compound & functional & remark & work of separation [J/m²] \\
\hline
hexagonal PbI2(0001)/orthorhombic Sn2S3(101) interface, coincidence cell 2 & ML-r2SCAN+rVV10 & this method failed a lab check & 0.17 \\
fcc Pd(111)/orthorhombic SrSi6N8(010) interface & ML-r2SCAN+rVV10 & this method failed a lab check & 2.51 \\
monoclinic Pt3Si(11-1)/tetragonal BaO2(001) interface & ML-r2SCAN+rVV10 & this method failed a lab check & 1.27 \\
face-centered cubic Ag(100)/rhombohedral RbLaS2(0001) interface & ML-r2SCAN+rVV10 & this method failed a lab check & 0.24 \\
hexagonal BaAg5(10-10)/monoclinic SrSiO3(10-1) interface & ML-r2SCAN+rVV10 & this method failed a lab check & 0.74 \\
hexagonal PtSn(10-10)/cubic NbN(100) interface & ML-r2SCAN+rVV10 & this method failed a lab check & 1.36 \\
hexagonal Nb5N6(10-10)/orthorhombic Bi2GeO5(100) interface & ML-r2SCAN+rVV10 & this method failed a lab check & 3.12 \\
orthorhombic InGaN2(100) [wurtzite (11-20)]/cubic In2O3(110) interface & ML-r2SCAN+rVV10 & this method failed a lab check & 2.12 \\
tetragonal V8N(100)/wurtz-stannite AgCd2GaS4(100) interface & ML-r2SCAN+rVV10 & this method failed a lab check & 2.84 \\
Cmcm ZrTe5(021) on I-42d CuBSe2(101) & ML-r2SCAN+rVV10 & this method failed a lab check & 0.48 \\
Immm Rb2PtS2(001) on Fm-3m CdF2(111) & ML-r2SCAN+rVV10 & this method failed a lab check & 0.48 \\
Pbca HfO2(010) on I41/a BaWO4(101) & ML-r2SCAN+rVV10 & this method failed a lab check & 0.98 \\
hexagonal TiSe(10-10)/cubic YMg(110) interface & ML-r2SCAN+rVV10 & this method failed a lab check & 1.80 \\
tetragonal Cu2ZnGeSe4(001)/trigonal SnSe2(0001) interface & ML-r2SCAN+rVV10 & this method failed a lab check & 0.48 \\
tetragonal Zr2Ni(211)/half-Heusler TaRuSb(110) interface & ML-r2SCAN+rVV10 & this method failed a lab check & 3.76 \\
α-MoB(001)/4H SiC(11-20) interface & ML-r2SCAN+rVV10 & this method failed a lab check & 3.53 \\
monoclinic Pd5B2(11-1)/cuprite Cu2O(110) interface & ML-r2SCAN+rVV10 & this method failed a lab check & 2.23 \\
perovskite GdScO3(100)/ε-GaSe(0001) interface & ML-r2SCAN+rVV10 & this method failed a lab check & 0.37 \\
cubic PbS(111)/tetragonal ZrO2(101) interface & ML-r2SCAN+rVV10 & this method failed a lab check & 0.32 \\
orthorhombic LaInO3(100)/tetragonal HfO2(001) interface, coincidence cell 4 & ML-r2SCAN+rVV10 & this method failed a lab check & 2.06 \\
fcc Cu(111)/cubic K2Se(110) interface & ML-r2SCAN+rVV10 & this method failed a lab check & 0.76 \\
orthorhombic ScSi(111)/orthorhombic SrGd2O4(100) interface & ML-r2SCAN+rVV10 & this method failed a lab check & 0.98 \\
rock-salt LiF(100)/tetragonal SnO2(100) interface, coincidence cell 3 & ML-r2SCAN+rVV10 & this method failed a lab check & 0.60 \\
hexagonal C(0001)/hexagonal perovskite Ba5Nb4O15(0001) interface & ML-r2SCAN+rVV10 & this method failed a lab check & 0.35 \\